Estimated by a model fitted to DFT

[ML-r²SCAN+rVV10] Cmcm CaAg(010) on P-3m1 SrZn2P2(10-11) (remark: this method failed a lab check: work of separation): interfacial work of separation = 0.85 J/m²
[ML-r²SCAN+rVV10] orthorhombic Co2Si (001)/η′-Cu6Sn5 (100) interface: interfacial work of separation = 2.79 J/m²
[ML-r²SCAN+rVV10] cubic Fe (110)/orthorhombic PbO (100) interface (remark: this method failed a lab check: work of separation): interfacial work of separation = 1.01 J/m²
[ML-r²SCAN+rVV10] cubic HfRu (100)/γ-AgI (100) interface (remark: this method failed a lab check: work of separation): interfacial work of separation = 2.07 J/m²
[ML-r²SCAN+rVV10] cubic BaMoO3 (111)/cubic Laves phase YNi2 (111) interface: interfacial work of separation = 2.64 J/m²
[ML-r²SCAN+rVV10] tetragonal Zr2Si (001)/rutile CoF2 (100) interface (remark: this method failed a lab check: work of separation): interfacial work of separation = 2.68 J/m²
[ML-r²SCAN+rVV10] pyrochlore Bi2Ru2O7 (110)/rhombohedral PdCoO2 (0001) interface: interfacial work of separation = 2.93 J/m²
[ML-r²SCAN+rVV10] I-42m Cu2ZnGeSe4(001) on Fm-3m AgCl(100): interfacial work of separation = 0.67 J/m²
[ML-r²SCAN+rVV10] Im-3 CoSb3(110) on P-4m2 InGaSb2(100) [zincblende (110)]: interfacial work of separation = 1.27 J/m²
[ML-r²SCAN+rVV10] Fm-3m Rh(110) on Fm-3m Ca(100): interfacial work of separation = 3.4 J/m²
[ML-r²SCAN+rVV10] Fm-3m Ag(111) on Pnma ZrGe(010): interfacial work of separation = 2.07 J/m²
[ML-r²SCAN+rVV10] P21/c Co2Al9(001) on P63/mmc BaAgP(10-10) (remark: this method failed a lab check: work of separation): interfacial work of separation = 1.51 J/m²